## KBa3NpS6 in R-3c
ML-r2SCAN+rVV10 results
effective hole mass for density of states calculations: 8.5 mₑ

## monoclinic InTaO4 (010) with a hexagonal LaGa2 (10-12) overlayer
ML-r2SCAN+rVV10 results
interfacial dipole shift: -0.61 eV